# Properties predicted by machine learning for known or invented materials (not simulated directly)

## In<sub>4</sub>B<sub>6</sub>O<sub>15</sub> (R3), antisite B on the In sublattice, at the allowed chemical potentials that minimize its formation energy
ML-r2SCAN with HSE06 band edges results
remark: further charges may be stable
E<sub>form</sub> at the VBM (q = -1): 6.71 eV

## MgCu<sub>2</sub>SiSe<sub>2</sub>S<sub>2</sub> (Fmm2), substitutional Rh impurity at the Si site, at the allowed chemical potentials that minimize its formation energy
ML-r2SCAN with HSE06 band edges results
remark: further charges may be stable
E<sub>form</sub> at the VBM (q = -1): 3.45 eV

## ordered GaSb<sub>0.5</sub>As<sub>0.5</sub> (P-4m2), H interstitial defect, at the allowed chemical potentials that minimize its formation energy
ML-r2SCAN+rVV10 with HSE06 band edges results
remark: further charges may be stable
E<sub>form</sub> at the VBM (q = -1): 2.37 eV

## Y<sub>2</sub>CaS<sub>4</sub> (Pnma), H interstitial defect, at the allowed chemical potentials that minimize its formation energy
ML-r2SCAN with HSE06 band edges results
remark: further charges may be stable
E<sub>form</sub> at the VBM (q = -1): 3.73 eV

## SnGeS<sub>3</sub> (P2<sub>1</sub>/c), substitutional vanadium impurity at the Sn site, at the allowed chemical potentials that minimize its formation energy
ML-r2SCAN+rVV10 with HSE06 band edges results
remark: further charges may be stable
E<sub>form</sub> at the VBM (q = -1): 2.91 eV

## BiAlAs<sub>2</sub> (I-42d), Bi self-interstitial, at the allowed chemical potentials that minimize its formation energy
ML-r2SCAN with HSE06 band edges results
remark: further charges may be stable
E<sub>form</sub> at the VBM (q = -1): 3.09 eV

## ordered W<sub>0.5</sub>Mo<sub>0.5</sub>O<sub>3</sub> (Amm2), substitutional Ti impurity at the W site, at the allowed chemical potentials that minimize its formation energy
ML-r2SCAN with HSE06 band edges results
remark: further charges may be stable
E<sub>form</sub> at the VBM (q = -1): 4.29 eV

## SnGa<sub>4</sub>S<sub>7</sub> (Pc), substitutional Mg impurity at the Ga site, at the allowed chemical potentials that minimize its formation energy
ML-r2SCAN with HSE06 band edges results
remark: further charges may be stable
E<sub>form</sub> at the VBM (q = -1): 2.05 eV

## LaGaO3 (Pnma), interstitial H, in the growth that favours it most
ML-r2SCAN with HSE06 band edges results
remark: further charges may be stable
E<sub>form</sub> at the VBM (q = -1): 7.26 eV

## lead diselenide (PbSe<sub>2</sub>) (Pa-3), substitutional F impurity at the Se site, at the allowed chemical potentials that minimize its formation energy
ML-r2SCAN+rVV10 with HSE06 band edges results
remark: further charges may be stable
E<sub>form</sub> at the VBM (q = -1): 0.53 eV

## Y<sub>3</sub>LuO<sub>6</sub> (C2), substitutional Cr impurity at the Lu site, at the allowed chemical potentials that minimize its formation energy
ML-r2SCAN with HSE06 band edges results
remark: further charges may be stable
E<sub>form</sub> at the VBM (q = -1): 5.61 eV

## Mg2(SO4)(OH)2 (C2/c), Cl on O's site, in the growth that favours it most
ML-r2SCAN with HSE06 band edges results
remark: further charges may be stable
E<sub>form</sub> at the VBM (q = -1): 7.33 eV

## ordered Sr<sub>2</sub>Ge<sub>0.125</sub>Si<sub>0.875</sub>O<sub>4</sub> (P1), antisite Si on the Ge sublattice, at the allowed chemical potentials that minimize its formation energy
ML-r2SCAN with HSE06 band edges results
remark: further charges may be stable
E<sub>form</sub> at the VBM (q = -1): 5.38 eV

## Bi2Se2Te (Pnma), F on Se's site, in the growth that favours it most
ML-r2SCAN+rVV10 with HSE06 band edges results
remark: further charges may be stable
E<sub>form</sub> at the VBM (q = -1): 2.13 eV

## Al<sub>3</sub>GeIrO<sub>8</sub> (C2/m), O self-interstitial, at the allowed chemical potentials that minimize its formation energy
ML-r2SCAN with HSE06 band edges results
remark: further charges may be stable
E<sub>form</sub> at the VBM (q = -1): 4.71 eV

## BaLa2ZnO5 (I4/mcm), Ir on La's site, in the growth that favours it most
ML-r2SCAN with HSE06 band edges results
remark: further charges may be stable
E<sub>form</sub> at the VBM (q = -1): 4.72 eV

## InS (Pmn21), F on S's site, in the growth that favours it most
ML-r2SCAN+rVV10 with HSE06 band edges results
remark: further charges may be stable
E<sub>form</sub> at the VBM (q = -1): 2.49 eV

## barium zincate (BaZnO<sub>2</sub>) (Pna2<sub>1</sub>), O self-interstitial, at the allowed chemical potentials that minimize its formation energy
ML-r2SCAN with HSE06 band edges results
remark: further charges may be stable
E<sub>form</sub> at the VBM (q = -1): 3.55 eV

## lanthanum phosphide (LaP) (F-43m), La self-interstitial, at the allowed chemical potentials that minimize its formation energy
ML-r2SCAN with HSE06 band edges results
remark: further charges may be stable
E<sub>form</sub> at the VBM (q = -1): 4.70 eV

## Al<sub>2</sub>CaBa<sub>2</sub>P<sub>4</sub> (C2/m), substitutional Pd impurity at the Al site, at the allowed chemical potentials that minimize its formation energy
ML-r2SCAN+rVV10 with HSE06 band edges results
remark: further charges may be stable
E<sub>form</sub> at the VBM (q = -1): 1.94 eV

## Hg<sub>3</sub>Ge<sub>3</sub>As<sub>2</sub>Se<sub>9</sub>S<sub>7</sub> (C222<sub>1</sub>), H interstitial defect, at the allowed chemical potentials that minimize its formation energy
ML-r2SCAN with HSE06 band edges results
remark: further charges may be stable
E<sub>form</sub> at the VBM (q = -1): 2.93 eV

## HgAg<sub>2</sub>SiS<sub>4</sub> (I-42m), substitutional Ga impurity at the Si site, at the allowed chemical potentials that minimize its formation energy
ML-r2SCAN with HSE06 band edges results
remark: further charges may be stable
E<sub>form</sub> at the VBM (q = -1): 1.13 eV

## LaLi<sub>2</sub>BSe<sub>4</sub> (I-4), vacant Li site, at the allowed chemical potentials that minimize its formation energy
ML-r2SCAN with HSE06 band edges results
remark: further charges may be stable
E<sub>form</sub> at the VBM (q = -1): 1.15 eV

## ordered In<sub>0.25</sub>Ga<sub>0.75</sub>P (Pmmm), antisite P on the In sublattice, at the allowed chemical potentials that minimize its formation energy
ML-r2SCAN with HSE06 band edges results
remark: further charges may be stable
E<sub>form</sub> at the VBM (q = -1): 3.49 eV

## ordered Mg<sub>0.5</sub>Hg<sub>0.5</sub>SiP<sub>2</sub> (I-4), substitutional Mn impurity at the Hg site, at the allowed chemical potentials that minimize its formation energy
ML-r2SCAN with HSE06 band edges results
remark: further charges may be stable
E<sub>form</sub> at the VBM (q = -1): 2.45 eV

## GeSe2 (Fdd2), In on Ge's site, in the growth that favours it most
ML-r2SCAN+rVV10 with HSE06 band edges results
remark: further charges may be stable
E<sub>form</sub> at the VBM (q = -1): 1.81 eV

## strontium pyrovanadate (Sr<sub>2</sub>V<sub>2</sub>O<sub>7</sub>) (C2/m), substitutional Si impurity at the vanadium site, at the allowed chemical potentials that minimize its formation energy
ML-r2SCAN with HSE06 band edges results
remark: further charges may be stable
E<sub>form</sub> at the VBM (q = -1): 3.75 eV

## GaLa<sub>3</sub>O<sub>6</sub> (Cmc2<sub>1</sub>), substitutional Mn impurity at the Ga site, at the allowed chemical potentials that minimize its formation energy
ML-r2SCAN with HSE06 band edges results
remark: further charges may be stable
E<sub>form</sub> at the VBM (q = -1): 3.53 eV

## spinel magnesium thioaluminate, antisite Al on the S sublattice, at the allowed chemical potentials that minimize its formation energy
ML-r2SCAN with HSE06 band edges results
remark: further charges may be stable
E<sub>form</sub> at the VBM (q = -1): 7.21 eV

## barium bromate (Ba(BrO<sub>3</sub>)<sub>2</sub>) (C2/c), substitutional Fe impurity at the Ba site, at the allowed chemical potentials that minimize its formation energy
ML-r2SCAN with HSE06 band edges results
remark: further charges may be stable
E<sub>form</sub> at the VBM (q = -1): 6.05 eV

## NbCaSbO<sub>6</sub> (P-31c), vacant Nb site, at the allowed chemical potentials that minimize its formation energy
ML-r2SCAN with HSE06 band edges results
remark: further charges may be stable
E<sub>form</sub> at the VBM (q = -1): 9.20 eV